Machine-learning estimates, not calculations

## P6/mmm AlB₂(10-11)/P6₃/mcm Ti₅Si₃(10-10)
ML-estimated r2SCAN+rVV10 results
work of separation: 3.7 J/m²

## Fm-3m TaN(100)/Pm-3m TmAu(100)
ML-estimated r2SCAN+rVV10 results
work of separation: 2.6 J/m²